Machine-learning estimates, not calculations

Calculations on a Sc(0001) coating on rock salt-type CaO(110) with surrogate r2SCAN+rVV10 (remark: this method failed a lab check: a work of adhesion's change between two substrates) yield an interfacial work of separation of 1.9 J/m2.

Calculations on FeB-type ZrGe(010)/orthorhombic Y₃TaO₇(100) with surrogate r2SCAN+rVV10 (remark: this method failed a lab check: work of separation) yield an interfacial work of separation of 2 J/m2.

Calculations on trigonal CaZn₂As₂(0001)/orthorhombic V₂MoO₈(010) with surrogate r2SCAN+rVV10 yield an interfacial work of separation of 1.1 J/m2.

Calculations on I4/mcm Hf2Si(211) on Pm-3m LiTl(110) with surrogate r2SCAN+rVV10 yield an interfacial work of separation of 2 J/m2.